LaMoW3N5 in Pmc21 was studied in ML-r2SCAN, where its estimated band gap equals 0.00 eV.